Surrogate-model predictions

| Formula | Symmetry | System | Functional | Result |
|---|---|---|---|---|
| bixbyite In₂O₃ | Ia3̄, no. 206 | complex of an O self-interstitial and substitutional C on the O site | ML-predicted hybrid DFT (HSE06) | association energy for C_O (q = +4) + Oᵢ (q = 0) ⇌ (C_O-Oᵢ) (q = +4) (positive = bound) 3.01 eV |
| α-Al2O3 | R-3c | Be on Al's site next to Ta on Al's site | estimated hybrid DFT (HSE06) | association energy for Be_Al (q = -1) + Ta_Al (q = -1) ⇌ (Be_Al-Ta_Al) (q = -2) (positive = bound) -0.03 eV |
| C | Fd3̄m, no. 227 | complex of an Au substitutional and an Al substitutional | ML-predicted hybrid DFT (HSE06) | association energy for Al_C (q = 0) + Au_C (q = +1) ⇌ (Al_C-Au_C) (q = +1) (positive = bound) 4.02 eV |
| fluorite CaF₂ | - | complex of substitutional Y on the Ca site and substitutional C on the F site | surrogate hybrid DFT (HSE06) | association energy for Fermi energy at the conduction band edge (positive = bound) 0.69 eV |
| monoclinic ZrO2 | P21/c | Y on Zr's site next to interstitial K | ML-hybrid DFT (HSE06) | association energy for Fermi level at the host's own trapped hole's level (positive = bound) 0.07 eV |
| HfSiO₄ | I4₁/amd, no. 141 | complex of substitutional Sr on the Si site and substitutional Nb on the Hf site | ML-hybrid DFT (HSE06) | association energy for Nb_Hf (q = +1) + Sr_Si (q = 0) ⇌ (Nb_Hf-Sr_Si) (q = +1) (positive = bound) 0.84 eV |
| AlN | - | complex of substitutional Zn on the Al site and substitutional Mn on the Al site | surrogate hybrid DFT (HSE06) | association energy for Mn_Al (q = -1) + Zn_Al (q = -1) ⇌ (Mn_Al-Zn_Al) (q = -2) (positive = bound) -0.53 eV |
| ordered Hf₀.₅Zr₀.₅O₂ | Pc, no. 7 | complex of substitutional Lu on the Hf site and substitutional Al on the Zr site, ordered alloy | ML-estimated hybrid DFT (HSE06) | association energy for Fermi energy at mid-gap (positive = bound) -0.05 eV |